# Properties predicted by machine learning for real and hypothetical materials

At the ML-r2SCAN+rVV10 shifted to the HSE06 gap level, H8 Li1 N3 (C2221, No. 20) shows a birefringence in the long-wavelength limit of 0.056.

According to ML-r2SCAN+rVV10 shifted to the HSE06 gap, TlLiPbS2 (C2/m) has a birefringence in the long-wavelength limit of 0.208.

According to ML-r2SCAN shifted to the HSE06 gap, Cs1 Mo6 O20 Rb3 (C2/c, No. 15) has a birefringence in the long-wavelength limit of 0.034.

According to ML-r2SCAN+rVV10 shifted to the HSE06 gap, Rb8OF3I3 (R-3m) has a birefringence in the long-wavelength limit of 0.0098.

At the ML-r2SCAN+U shifted to the HSE06 gap level, Mg1 Mo1 Se6 Y2 (P-1, No. 2) shows a birefringence in the long-wavelength limit of 0.36.

At the ML-r2SCAN+rVV10 shifted to the HSE06 gap level, Br4 Cs1 Tl1 Zn1 (P21/m, No. 11) shows a birefringence in the long-wavelength limit of 0.046.

According to ML-r2SCAN shifted to the HSE06 gap, Ca2Hf5O12 (P-1) has a birefringence in the long-wavelength limit of 0.043.

At the ML-r2SCAN+rVV10 shifted to the HSE06 gap level, La1 Sb12 Sc3 Se24 (Cccm, No. 66) shows a birefringence in the long-wavelength limit of 0.34.

According to ML-r2SCAN+U shifted to the HSE06 gap, F28 Fe4 Na8 Sr3 Zn1 (Imma, No. 74) has a birefringence in the long-wavelength limit of 0.0088.

At the ML-r2SCAN+rVV10 shifted to the HSE06 gap level, Br3 In1 K1 (P-3, No. 147) shows a birefringence in the long-wavelength limit of 0.084.

At the ML-r2SCAN+rVV10 shifted to the HSE06 gap level, Br22 Cs6 I2 Os3 Zr3 (P1, No. 1) shows a birefringence in the long-wavelength limit of 0.059.

At the ML-r2SCAN+rVV10 shifted to the HSE06 gap level, Br7 Cd2 Cl1 Cs2 Rb2 (P21/m, No. 11) shows a birefringence in the long-wavelength limit of 0.028.